Surrogate-model predictions

compound & space group & system & functional & migration barrier [eV] \\
\hline
zinc-blende BAs & F$\bar{4}$3m & interstitial Cd ($\mathrm{Cd_{i}}$) diffusion, q = +2 & ML-estimated r2SCAN meta-GGA & 1.31 \\
α-quartz GeO$_{2}$ & P3$_{1}$21 & interstitial Mo ($\mathrm{Mo_{i}}$) diffusion, q = +2 & surrogate r2SCAN meta-GGA & 1.27 \\
rock-salt TaC & Fm$\bar{3}$m & diffusion of the $\mathrm{Na_{Ta}}$-$\mathrm{V_{Ta}}$ complex & ML-estimated r2SCAN meta-GGA & 4.79 \\
monoclinic HfO$_{2}$ & P2$_{1}$/c & interstitial Al ($\mathrm{Al_{i}}$) diffusion, q = +1 & estimated HSE06 hybrid DFT & 2.58 \\